Estimated by a model fitted to DFT

We ran surrogate r2SCAN+rVV10 on tetragonal RuO2 (110) on top of hexagonal GaS (0001) (remark: this method failed a lab check: work of separation) and found that its work of separation per unit area is 0.36 J/m2.
We ran surrogate r2SCAN+rVV10 on hexagonal Cr2AlC (0001) on top of hexagonal Y5Ge3 (10-10) and found that its work of separation per unit area is 3.57 J/m2.